Surrogate-model predictions

estimated r2SCAN+rVV10 predicts that L12 VRh3(110) covered by tetragonal TaAs(103) has a separation work of 3.51 J/m². estimated r2SCAN+rVV10 gives trigonal SnS2(0001) covered by rhombohedral Te4O9(0001) a separation work of 0.22 J/m². estimated r2SCAN+rVV10 predicts that hexagonal Zr(10-11) covered by cubic TiRu(100) has a separation work of 5.49 J/m². estimated r2SCAN+rVV10 predicts that δ-Ni2Si(001) covered by hexagonal WN(10-10) has a separation work of 1.85 J/m². estimated r2SCAN+rVV10 gives pyrochlore Bi2Ru2O7(100) covered by fcc Cu(100) a separation work of 1.61 J/m². estimated r2SCAN+rVV10 gives Cmcm ZrSi(001) on Fd-3m MgCu2(100) a separation work of 2.59 J/m². estimated r2SCAN+rVV10 gives cubic Cu3NbS4(110) covered by orthorhombic GeSe(001) a separation work of 0.51 J/m². estimated r2SCAN+rVV10 predicts that I4/mmm TaNi2(001) on I41md NbAs(101) has a separation work of 3.61 J/m². estimated r2SCAN+rVV10 predicts that P-AuBr(001) covered by cubic InSb(100) has a separation work of 0.24 J/m². estimated r2SCAN+rVV10 gives P6/mmm MgB2(0001) on R-3c Ni3C(10-14) a separation work of 4.62 J/m². estimated r2SCAN+rVV10 predicts that cubic MgSe(100) covered by rhombohedral Ca2PI(10-14) has a separation work of 0.51 J/m². estimated r2SCAN+rVV10 gives cubic C(111) covered by rhombohedral Sb(0001) (remark: this method failed a lab check: work of separation) a separation work of 2.17 J/m².